Machine-learning estimates, not calculations

Calculations on a cubic Fe4N(111)/orthorhombic ZrGe2(010) junction with ML-r2SCAN+rVV10 yield a W_sep of 3.84 J m-2.
Calculations on Ni(001) on Ti2N(111) (anti-rutile structure) with ML-r2SCAN+rVV10 (remark: this method has passed no lab check, and failed one on pairs that react) yield a W_sep of 3.95 J m-2.
Calculations on a MgCu2-type HfMo2(110)/body-centered cubic W(110) junction with ML-r2SCAN+rVV10 yield a W_sep of 5.39 J m-2.
With ML-r2SCAN+rVV10, we obtain for Pnma TiB(210) on P4/nbm BaAl2Te4(100) (remark: this method failed a lab check: work of separation) a W_sep of 1.09 J m-2.
With ML-r2SCAN+rVV10, we obtain for a tetragonal V3B2(100)/cubic GaP(110) junction (remark: this method failed a lab check: work of separation) a W_sep of 3.06 J m-2.
With ML-r2SCAN+rVV10, we obtain for a monoclinic HfS3(001)/tetragonal SnO2(101) junction a W_sep of 0.31 J m-2.
With ML-r2SCAN+rVV10, we obtain for a hexagonal YCu5(10-10)/orthorhombic TiSi(210) junction a W_sep of 2.62 J m-2.
Calculations on a hexagonal Ti(0001)/B2 NdCd(100) junction with ML-r2SCAN+rVV10 yield a W_sep of 2.84 J m-2.
Calculations on I4/m CsAgO(100) on I41/amd LuVO4(110) with ML-r2SCAN+rVV10 yield a W_sep of 0.73 J m-2.
Calculations on a body-centered cubic K(111)/orthorhombic Y4C5(010) junction with ML-r2SCAN+rVV10 yield a W_sep of 0.95 J m-2.
With ML-r2SCAN+rVV10, we obtain for Pm-3m Sc3InN(110) on Fm-3m NaI(100) (remark: this method failed a lab check: work of separation) a W_sep of 0.55 J m-2.
Calculations on a MgCu2-type ScNi2(100)/SnSe(010) [Cmcm] junction with ML-r2SCAN+rVV10 (remark: this method failed a lab check: work of separation) yield a W_sep of 1.91 J m-2.
Calculations on Pt(001)/baddeleyite-type HfO2(111) with ML-r2SCAN+rVV10 (remark: this method failed a lab check: a work of adhesion's change between two substrates) yield a W_sep of 1.3 J m-2.
With ML-r2SCAN+rVV10, we obtain for Pm-3m NdCd(100) on I-4 Zr3Te(110) a W_sep of 2.8 J m-2.
With ML-r2SCAN+rVV10, we obtain for Pm-3m CoAl(110) on P-43m Cu3TaTe4(100) (remark: this method failed a lab check: work of separation) a W_sep of 1.14 J m-2.
Calculations on a tetragonal Sn(100)/orthorhombic BaAg2(011) junction with ML-r2SCAN+rVV10 yield a W_sep of 1.12 J m-2.
Calculations on Sb(0001) on Pd2Si(10−11) (Fe2P structure) with ML-r2SCAN+rVV10 (remark: this method has passed no lab check, and failed one on pairs that react) yield a W_sep of 1.18 J m-2.
With ML-r2SCAN+rVV10, we obtain for P63/mmc NiSb(10-11) on P63/mmc Sm(0001) a W_sep of 3.04 J m-2.
With ML-r2SCAN+rVV10, we obtain for Pm-3m PdCu3(100) on Pa-3 PdAs2(100) a W_sep of 2.5 J m-2.
With ML-r2SCAN+rVV10, we obtain for a stannite-type Cu2CdGeTe4(110)/cubic BaZrO3(110) junction a W_sep of 0.86 J m-2.
Calculations on a stannite-type Cu2CdSnTe4(101)/trigonal MgCl2(0001) junction with ML-r2SCAN+rVV10 yield a W_sep of 0.12 J m-2.
Calculations on a tetragonal CoPt(001)/cubic HoTl(111) junction with ML-r2SCAN+rVV10 yield a W_sep of 3.73 J m-2.
Calculations on a hexagonal C(0001)/orthorhombic Pd3S(111) junction with ML-r2SCAN+rVV10 yield a W_sep of 0.67 J m-2.
With ML-r2SCAN+rVV10, we obtain for a cubic HfN(100)/tetragonal MoO2(001) junction a W_sep of 3.01 J m-2.
Calculations on Ce(001)/N-terminated tungsten carbide-type TaN(0001) with ML-r2SCAN+rVV10 (remark: this method has passed no lab check, and failed one on pairs that react) yield a W_sep of 5.66 J m-2.
Calculations on Pbcn W2C(101) on Pm-3m YAg(100) with ML-r2SCAN+rVV10 yield a W_sep of 4.16 J m-2.
Calculations on Pm-3m YPd3(111) on Pnna BiTaO4(010) with ML-r2SCAN+rVV10 (remark: this method failed a lab check: work of separation) yield a W_sep of 1.8 J m-2.
Calculations on a body-centered cubic V(110)/cubic AuZn(100) junction with ML-r2SCAN+rVV10 yield a W_sep of 3.56 J m-2.
With ML-r2SCAN+rVV10, we obtain for a cubic LaMg(100)/marcasite-type NiSb2(101) junction a W_sep of 2.38 J m-2.
Calculations on a cubic Fe(110)/hexagonal Pt2B(0001) junction with ML-r2SCAN+rVV10 yield a W_sep of 4.12 J m-2.
Calculations on a cubic ZrRu(111)/hexagonal NbB2(0001) junction with ML-r2SCAN+rVV10 yield a W_sep of 4.78 J m-2.
Calculations on a hexagonal Dy(10-10)/cubic BaMoO3(100) junction with ML-r2SCAN+rVV10 yield a W_sep of 3.13 J m-2.